{"formula": "Sr3La2PuN6", "sg": "C2/m", "case": "V on Pu's site", "xc": "an ML model of the study of a defect (r2SCAN, against HSE06's band edges)", "remark": "further charges may be stable", "defect formation energy E_f (EF at midgap, most favorable chemical potentials) [eV]": 2.1}